Within ML-r²SCAN, GeC (space group F$\bar{4}$3m, No. 216) is found to have a low-frequency dielectric constant of 11.1.
InVO3 (space group R-3) was studied in ML-HSE, where its low-frequency dielectric constant equals 14.9.
Within ML-r²SCAN+U and HSE06, Ag$_{3}$FeNb$_{2}$O$_{8}$ (space group Cc, No. 9) is found to have a low-frequency dielectric constant of 44.9.
Within ML-r²SCAN, Ta$_{3}$V$_{7}$O$_{25}$ (space group P4/n, No. 85) is found to have a low-frequency dielectric constant of 45.6.